# Surrogate-model predictions for known or invented materials

Task: estimate the ML-DFT-HSE06 result for a Ba3GaTiN4(11-1) slab (space group P21/c) (from the bulk band edges).
Answer: IP 2.20 eV

Task: estimate the ML-DFT-HSE06 result for a LaAgOS(201) slab (space group P4/nmm) (from the bulk band edges).
Answer: IP 5.10 eV

Q: What does ML-r2SCAN+rVV10 give for a BaAu2SiSe4(010) slab (space group I222) (from the bulk band edges)?
A: The IP is 5.07 eV.

Q: What does ML-DFT-r2SCAN give for a Ca(SCN)2(11-1) slab (space group C2/c) (from the bulk band edges)?
A: The IP is 6.72 eV.

Task: estimate the ML-DFT-HSE06 result for a MgTiS2(10-10) slab (space group P63/mmc) (from the bulk band edges).
Answer: IP 4.09 eV

Q: What does ML-r2SCAN+rVV10 give for a MgBeSe2(101) slab (space group I-42d) (from the bulk band edges)?
A: The IP is 6.35 eV.

Q: What does ML-DFT-HSE06 give for the (112) surface of Ba3CaF8 (space group I4/mmm) (from the bulk band edges)?
A: The IP is 8.85 eV.

Task: estimate the ML-r2SCAN+rVV10 result for the (112) surface of Mg2(SO4)S (space group I-42d) (from the bulk band edges).
Answer: IP 6.08 eV

Q: What does ML-DFT-HSE06 give for a Hg2SnS2Br2(100) slab (space group P21/c) (from the bulk band edges)?
A: The IP is 6.19 eV.

Q: What does ML-DFT-HSE06 give for a Rb4Re6(CN)4S9(01-1) slab (space group P-1) (from the bulk band edges)?
A: The IP is 4.88 eV.

Q: What does ML-DFT-HSE06 give for a Ca4Ga2As2S3(10-11) slab (space group R-3m) (from the bulk band edges)?
A: The IP is 3.55 eV.

Q: What does ML-DFT-HSE06 give for a Cu2HgSiS4(101) slab (space group Pmn21) (from the bulk band edges)?
A: The IP is 5.65 eV.

Task: estimate the ML-r2SCAN+rVV10 result for a Sr8Sb4H2O(101) slab (space group I4/mmm) (from the bulk band edges).
Answer: IP 2.79 eV

Task: estimate the ML-r2SCAN+rVV10 result for an Ag2PtS3(100) slab (space group C2/m) (from the bulk band edges).
Answer: IP 5.48 eV

Q: What does ML-DFT-HSE06 give for an InScO3(0001) slab (space group P63/mmc) (from the bulk band edges)?
A: The IP is 7.41 eV.

Task: estimate the ML-DFT-r2SCAN result for a CaHfMg2As2C2N4(001) slab (space group C2) (from the bulk band edges).
Answer: IP 4.51 eV

Task: estimate the ML-DFT-HSE06 result for a Hf3Pd4Sb4(102) slab (space group I-42m) (from the bulk band edges).
Answer: IP 4.61 eV

Task: estimate the ML-DFT-r2SCAN result for the (10-17) surface of Rb2PbCr2O8 (space group R-3m) (from the bulk band edges).
Answer: IP 6.27 eV

Q: What does ML-DFT-r2SCAN give for a NaZnZr2F11(001) slab (space group P-1) (from the bulk band edges)?
A: The IP is 9.72 eV.

Task: estimate the ML-DFT-r2SCAN result for a NaIn3F6(110) slab (space group Fm-3m) (from the bulk band edges).
Answer: IP 5.89 eV

Q: What does ML-DFT-HSE06 give for the (10-1) surface of MgAlSiN3 (space group P21) (from the bulk band edges)?
A: The IP is 6.07 eV.

Task: estimate the ML-r2SCAN+rVV10 result for the (11-20) surface of W3MoSe6S2 (space group P3m1) (from the bulk band edges).
Answer: IP 5.10 eV

Q: What does ML-DFT-HSE06 give for a K9Ac2Np3Sc2U6O33(011) slab (space group P-1) (from the bulk band edges)?
A: The IP is 4.25 eV.

Q: What does ML-r2SCAN+rVV10 give for an ordered Ga0.25In0.75Sb(100) slab (space group P-43m) (from the bulk band edges)?
A: The IP is 4.47 eV.

Task: estimate the ML-r2SCAN+rVV10 result for a BiAsS3(10-1) slab (space group P21/m) (from the bulk band edges).
Answer: IP 5.64 eV

Task: estimate the ML-r2SCAN+rVV10 result for a Cs3AsSe4(010) slab (space group Pnma) (from the bulk band edges).
Answer: IP 3.99 eV

Task: estimate the ML-DFT-HSE06 result for the (112) surface of SnV2O5 (space group C2/c) (from the bulk band edges).
Answer: IP 6.20 eV

Task: estimate the ML-DFT-r2SCAN result for a CeTa3N6(10-3) slab (space group P21/m) (from the bulk band edges).
Answer: IP 4.26 eV

Task: estimate the ML-r2SCAN+rVV10 result for a LiGe3P3(010) slab (space group Pmc21) (from the bulk band edges).
Answer: IP 4.47 eV

Task: estimate the ML-DFT-HSE06 result for an Y2ZnO4(001) slab (space group C2/m) (from the bulk band edges).
Answer: IP 7.10 eV

Q: What does ML-DFT-r2SCAN give for a PaGeO4Cl(131) slab (space group C2/m) (from the bulk band edges)?
A: The IP is 8.09 eV.

Task: estimate the ML-DFT-r2SCAN result for the (11-20) surface of MgTi3Mn6P2Se36 (space group R3) (from the bulk band edges).
Answer: IP 5.59 eV